Output of a DFT surrogate for known or invented materials (not simulated directly):

According to ML-r2SCAN shifted to the HSE06 gap, ScIrTe (No. 216) has an estimated excess of the optical onset over the energy gap of 0.020 eV.
According to ML-r2SCAN+U shifted to the HSE06 gap, Mg₃₀CrNbO₃₂ (No. 123) has an estimated excess of the optical onset over the energy gap of 2.031 eV.
According to ML-r2SCAN shifted to the HSE06 gap, double perovskite Ba₂LuOsO₆ has an estimated excess of the optical onset over the energy gap of 0.956 eV.
According to ML-r2SCAN shifted to the HSE06 gap, Ba₂HfTiF₁₂ (No. 187) has an estimated excess of the optical onset over the energy gap of 0.080 eV.
According to ML-r2SCAN+rVV10 shifted to the HSE06 gap, C9H12F2Ga6 (P1) has an estimated excess of the optical onset over the energy gap of 0.133 eV.
At the ML-r2SCAN shifted to the HSE06 gap level, KNbB2O6 (Pmn21) shows an estimated excess of the optical onset over the energy gap of 0.285 eV.
According to ML-r2SCAN shifted to the HSE06 gap, TiGe₄Te₅ (No. 8) has an estimated excess of the optical onset over the energy gap of 0.119 eV.
According to ML-r2SCAN+U shifted to the HSE06 gap, KCuMnF6 (P42/mmc) has an estimated excess of the optical onset over the energy gap of 0.126 eV.
According to ML-r2SCAN+rVV10 shifted to the HSE06 gap, C₆H₄CrDyNO₆ (No. 19) (remark: 4f levels left out) has an estimated excess of the optical onset over the energy gap of 0.028 eV.
According to ML-r2SCAN shifted to the HSE06 gap, CaAg₆F₈ (No. 148) has an estimated excess of the optical onset over the energy gap of 0.343 eV.
According to ML-r2SCAN+rVV10 shifted to the HSE06 gap, Cd3HfSe2Cl6 (P21/c) has an estimated excess of the optical onset over the energy gap of 0.162 eV.
At the ML-r2SCAN shifted to the HSE06 gap level, Li₂As₂O(BO₃)₂ (No. 14) shows an estimated excess of the optical onset over the energy gap of 0.138 eV.
At the ML-r2SCAN+rVV10 shifted to the HSE06 gap level, Li₆H₁₂C₁₄N₄O₃ (No. 5) shows an estimated excess of the optical onset over the energy gap of 0.100 eV.
According to ML-r2SCAN shifted to the HSE06 gap, yttrium(III) telluride (Y₂Te₃) (No. 62) has an estimated excess of the optical onset over the energy gap of 0.705 eV.
At the ML-r2SCAN shifted to the HSE06 gap level, Y₇IrV₈O₃₂ (No. 82) shows an estimated excess of the optical onset over the energy gap of 0.093 eV.
At the ML-r2SCAN+rVV10 shifted to the HSE06 gap level, CePtBi (No. 216) shows an estimated excess of the optical onset over the energy gap of 0.102 eV.
According to ML-r2SCAN shifted to the HSE06 gap, LiSrPbReO6 (R3) has an estimated excess of the optical onset over the energy gap of 0.202 eV.
According to ML-r2SCAN+rVV10 shifted to the HSE06 gap, KTlSnBr6 (P312) has an estimated excess of the optical onset over the energy gap of 0.214 eV.
At the ML-r2SCAN shifted to the HSE06 gap level, Sr₆Mn₃MoS₆OF₁₀ (No. 2) shows an estimated excess of the optical onset over the energy gap of 0.102 eV.
At the ML-r2SCAN shifted to the HSE06 gap level, CaHfN₂ (No. 33) shows an estimated excess of the optical onset over the energy gap of 0.347 eV.
At the ML-r2SCAN+rVV10 shifted to the HSE06 gap level, Pb2CdI6 (P-31m) shows an estimated excess of the optical onset over the energy gap of 0.247 eV.
At the ML-r2SCAN+rVV10 shifted to the HSE06 gap level, CsRbGeBr₄ (No. 107) shows an estimated excess of the optical onset over the energy gap of 0.000 eV.
At the ML-r2SCAN+rVV10 shifted to the HSE06 gap level, SrLu₂Te₄ (No. 62) shows an estimated excess of the optical onset over the energy gap of 0.913 eV.
According to ML-r2SCAN shifted to the HSE06 gap, AgK(ClO₄)₂ (No. 62) has an estimated excess of the optical onset over the energy gap of 1.030 eV.